Properties predicted by machine learning for materials that may not exist (not first-principles results)

ML-HSE06 + SOC run on interface of In0.25Al0.125Ga0.625As with Ga0.8125Al0.1875As on a (001) GaAs substrate (remark: this method failed a lab check) finished: electron barrier from the first layer into the second = 0.23 eV